Machine-learning estimates, not calculations

Ni₃N (0001) deposited on Na₂O (111) by ML-predicted r2SCAN+rVV10 (remark: this method failed a lab check: work of separation) => ideal work of separation (W_sep) 0.78 J m-2